Properties predicted by machine learning for real and hypothetical materials (not simulated directly).

ML-r2SCAN+rVV10 with HSE06 band edges predicts that InGaAs2(100) [zincblende (110)] grown on rhombohedral Al2O3(01-12), fit 2 has a valence-band offset (InGaAs2 minus Al2O3) of 3.72 eV.